# Machine-learning estimates for materials that may not exist (not simulated directly)

Compound	Space group	Functional	Result
cubic NaSrHfNbO₆	F-43m, no. 216	ML-r2SCAN	electronic contribution to the dielectric constant from r2SCAN 4.6
rhombohedral SnGe₄O(AsO₄)₆	R-3, no. 148	ML-r²SCANh	ε_inf 2.9
triclinic Y₄Cu₆MnS₁₀	P-1, no. 2	ML-r2SCAN	ε_inf 8
rhombohedral AgH₃F₄	R-3c, no. 167	ML-HSE06	ε_inf 2.1
TlYBr4	C2/c	ML-r2SCAN	electronic contribution to the dielectric constant from r2SCAN 3.7
C10H8N6O7	P-1	ML-r²SCAN and r²SCAN+rVV10	ε_inf 3.2
rhombohedral potassium hexafluoroniobate (KNbF₆)	R-3, no. 148	ML-HSE06	ε_inf 2.0
triclinic Ga₂Cu₂Hg₄MoS₁₁	P-1, no. 2	ML-HSE06, on the structure from r²SCANh	high-frequency dielectric constant (HSE06) 7.4
trigonal PbSn₃O₈	P3₂21, no. 154	ML-r²SCANh	ε_inf 3.4
monoclinic Li₄Dy₃Al₉In₈S₃₂	Pm, no. 6	ML-r2SCAN	electronic contribution to the dielectric constant from r2SCAN 5.1
orthorhombic NaYTi₂Si₃O₁₂	Cmce, no. 64	ML-r2SCAN	ε_inf 3.5
trigonal NaBiSe₂	P3₂21, no. 154	ML-r²SCAN and r²SCAN+rVV10	ε_inf 11
monoclinic Sr₃MnO₄	C2/m, no. 12	ML-HSE06	ε_inf 3.6
orthorhombic ordered Ba₀.₅Sr₀.₅Mg₅AgSb₃P	C222₁, no. 20	ML-r²SCAN and r²SCAN+rVV10	ε_inf 11
orthorhombic CaV₅Bi₇O₂₄	Fdd2, no. 43	ML-HSE06	ε_inf 4.8
Lu2SiO5	Pnnm	ML-r2SCAN	ε_inf 3.2